Predictions of a model fitted to DFT for materials that may not exist (not simulated directly)

When the Ba-Pt-Cu compound Ba4Pt3Cu (space group Pmm2) is calculated with ML-HSE06, the estimated band-gap energy is 0.00 eV.

We ran ML-HSE06 on EuCaOF3 (space group P4/nmm) and found that its estimated band-gap energy is 3.62 eV.

When LaB3O6 (space group P21/c) is calculated with ML-HSE06, the estimated band-gap energy is 7.10 eV.

We ran ML-HSE06 on KBa3Si5B7O24 (space group P3) and found that its estimated band-gap energy is 7.07 eV.